# ML estimates for possibly hypothetical materials

[an ML model of the study of adsorption in HSE06 (starting from r2SCAN's structures)] CaCuGaGe2 [#119], (118) surface: E_ads(C) from HSE06 = 3.7 eV
[ML-RPBE] Cu [#225], (111) surface: RPBE Ead(CH3) = 1.2 eV